Rough figures, taken from calculations and perturbed at random

Compound	Space group	Case	Functional	Remark	Result
MgO	Fm-3m	+1 state of interstitially diffusing Au, rock-salt	approximate HSE06	-	rate-limiting migration barrier (in all three dimensions) 0.06 eV
bixbyite In2O3	-	first-neighbour pair formed by the Ge-on-In substitution and the F-on-O substitution	approximate HSE06	-	binding energy with the Fermi level at mid-gap -0.11 eV
HfO2	Pca21	La occupying one Hf site and Ta at a site normally held by Hf side by side	approximate HSE06	some electrons of La_Hf–Ta_Hf(-5) may be the host's own; La_Hf–Ta_Hf(-5) may not be converged; some electrons of La_Hf–Ta_Hf(-6) may be the host's own; La_Hf–Ta_Hf(-6) may not be converged	-5/-6 ionization level above the VBM 6.43 eV
α-Al2O3	-	Y-on-Al substitution in the first coordination shell of Cl occupying one O site	approximate HSE06	the host may rearrange around Cl_O–Y_Al(-1); the host may rearrange around Cl_O(-1)	complex binding energy for total charge -1 0.39 eV
diamond cubic Si	Fd-3m	Au_Si-N_Si pair	approximate HSE06	-	reaction energy gain for Au_Si(0) + N_Si(0) → Au_Si–N_Si(0) 2.03 eV
zircon-type HfSiO4	-	Si_Hf-Y_Hf complex	approximate HSE06	-	binding energy with pair and constituents neutral 0.86 eV
anatase TiO2	-	Y_Ti-H_i pair	approximate HSE06	-	binding energy of the complex formed via Y_Ti(-1) + H_i(+1) → Y_Ti–H_i(0) 0.54 eV
Si3N4	-	interstitial Ag in charge state +1, β-phase	approximate HSE06	-	kinetic barrier to long-range diffusion (along [0 0 1]) 0.26 eV
alpha-quartz SiO2	P3221	one Zr atom in place of a host Si atom as a nearest neighbour of substitutional C on the O site	approximate HSE06	-	complex binding energy with E_F at mid-gap -0.61 eV
hexagonal La2O3	-	Y_La-V_O pair	approximate HSE06	-	complex binding energy for total charge 0 0.07 eV
wurtzite AlN	P63mc	C on the N site next to a Hf_Al substitution	approximate HSE06	-	+3/+1 level, VBM-referenced 0.54 eV
wurtzite GaN	-	Fe substituting for Ga next to F at an interstitial site	approximate HSE06	Fe_Ga–F_i can rearrange into a lower defect	position of the 0/-1 level above the VBM 0.7 eV
Hf0.5Zr0.5O2 in hafnia's polar orthorhombic form, with Hf and Zr in alternate (001) planes	-	complex of C at an O site and Ti substituting for Hf	approximate HSE06	some electrons of C_O–Ti_Hf(-3) may be the host's own	energy lowering upon pairing, C_O(-2) + Ti_Hf(-1) → C_O–Ti_Hf(-3) -0.38 eV
m-ZrO2	-	Sr_Zr-V_O pair	approximate HSE06	at or just beyond a band edge in HSE06	-2/-3 level, VBM-referenced 4.97 eV
BN	F-43m	migration of interstitial sulfur, zinc-blende, charge 0	approximate r2SCAN	-	migration barrier (in all three dimensions) 4.77 eV
2H-WS2	P63/mmc	O on S's site next to interstitial H	approximate HSE06	-	binding energy of the +1 complex 0.82 eV
LiTaO3	-	+4 state of Ru on interstitial sites, rhombohedral, unpaired electrons: 2	approximate HSE06	In r2SCAN the search met a form with two or more host atoms on other elements' sites, 1.9 eV under the path's top	long-range migration barrier (in all three dimensions) 3.29 eV
bixbyite Sc2O3	-	Mg_Sc substitution paired with a Mg_Sc substitution	approximate HSE06	the host may rearrange around Mg_Sc–Mg_Sc(+2); the host may rearrange around Mg_Sc–Mg_Sc(+1)	ε(+2/+1) above the valence band maximum -0.11 eV
zinc-blende GaAs	-	As on Ga's site	approximate HSE06	-	thermodynamic charge transition level (+1/0) from the valence band 0.29 eV
zinc-blende BAs	-	complex of Si substituting for As and a vacant B site	approximate HSE06	-	pair binding energy at total charge -1 0.74 eV
4H-silicon carbide	-	complex formed by silicon-site vanadium and silicon-site arsenic	approximate HSE06	-	binding energy for As_Si^• + vanadium_Si^× → (As_Si-vanadium_Si)^• (energy released on pairing) 0.09 eV
zinc-blende InP	F-43m	Si replacing an In atom next to Zn replacing an In atom	approximate HSE06	-	pair binding energy (Si_In(+1) + Zn_In(-1) → Si_In–Zn_In(0)) 0.27 eV
rhombohedral perovskite LaAlO3	-	Sr at a site normally held by La next to N substituting for O	approximate HSE06	N_O–Sr_La(+5) may not be converged	energy gain upon N_O(+4) + Sr_La(+1) → N_O–Sr_La(+5) 1.3 eV
Cu2O	-	Pd interstitial in charge state 0, cuprite	approximate HSE06	-	migration barrier (in all three dimensions) 0.06 eV
ZnSe	F-43m	N_Se–V_Se pair in the -1 charge state, zinc-blende	approximate r2SCAN	-	migration enthalpy (in all three dimensions) 2.49 eV
zinc-blende GaP	-	complex of an O_P substitution and substitutional silicon on the gallium sublattice	approximate HSE06	O_P–Si_Ga(-2) has rearranged away from the named sites	binding energy (Fermi level at the conduction band's bottom) 1.79 eV
bulk 2H-MoS2	-	C on S's site next to W on Mo's site	approximate HSE06	-	location of ε(0/-1) above the valence band edge 0.84 eV
rutile SnO2	-	Zn atom occupying a Sn site	approximate HSE06	-	transition level for 0/-1 relative to the VBM 0.75 eV
cubic Y2O3	-	aluminum in place of one yttrium atom next to the yttrium vacancy	approximate HSE06	the host may rearrange around Al_Y–v_Y(0)	neutral-state association energy 0.66 eV
ZnO	P63mc	C migration by the interstitial mechanism, wurtzite, charge +2	approximate r2SCAN	-	migration barrier (within the (0 0 1) plane) 1.23 eV
SiGe, ordered as zinc blende (the real alloy is random)	-	missing Ge atom beside substitutional P on the Si sublattice	approximate HSE06	P_Si–v_Ge(0) can rearrange into a lower defect; P_Si(+1) can rearrange into a lower defect; v_Ge(-1) can rearrange into a lower defect	energy gain upon P_Si(+1) + v_Ge(-1) → P_Si–v_Ge(0) 1.17 eV